Estimates for ideal, clean interfaces

P63/mmc Ti2GaN(0001) on P63/mmc Ti3AlC2(0001) by ML-estimated r2SCAN+rVV10 => work of separation W_sep 4.85 J/m2
Fm-3m Xe(111) on P63/mmc K3P(10-10) by ML-estimated r2SCAN+rVV10 => work of separation W_sep 0.16 J/m2
tetragonal MgH2(100) deposited on tetragonal Ca4As2O(001) by ML-estimated r2SCAN+rVV10 => work of separation W_sep 0.82 J/m2
hexagonal Tc(0001) deposited on rhombohedral Ti8C5(01-15) by ML-estimated r2SCAN+rVV10 => work of separation W_sep 3.92 J/m2
cubic TiN(100) deposited on tetragonal InGaP2(100) [zincblende (110)] by ML-estimated r2SCAN+rVV10 (remark: this method failed a lab check: work of separation) => work of separation W_sep 0.89 J/m2
hexagonal Re(10-11) deposited on cuprite Cu2O(111) by ML-estimated r2SCAN+rVV10 (remark: this method failed a lab check: work of separation) => work of separation W_sep 3.11 J/m2
cubic Nb3Al2C(110) deposited on rhombohedral B(11-20) by ML-estimated r2SCAN+rVV10 (remark: this method failed a lab check: work of separation) => work of separation W_sep 3.86 J/m2
hexagonal Mn5Ge3(10-10) deposited on A15 Nb3Au(110) by ML-estimated r2SCAN+rVV10 => work of separation W_sep 3.81 J/m2